Estimates, from a fitted model

For each compound: ML-estimated bandgap [eV]; ML-estimated thermal conductivity [W/(m K)]; ML-estimated bulk modulus K [GPa]; ML-estimated hardness [HV]
Rb2Cd0.8Hg1.2PdBr8 = 2.11 0.38 15.3 70
Tl$_6$Cu(TeS$_5$)$_2$ = 1.15 0.51 27.5 99
La$_4$Te$_3$O$_4$ = 1.52 3.0 69 405
AlSeBr$_3$O$_2$ = 3.67 1.0 12.1 156
KSc(TeO$_3$)$_2$ = 4.06 1.6 37.0 367
Cccm RbTi2GeH3O8 = 3.58 1.6 58 532
RbBa2Nb3O10 = 3.26 1.6 91 633
Ba$_4$Ge$_{15}$N$_8$ = 1.14 5.8 70 598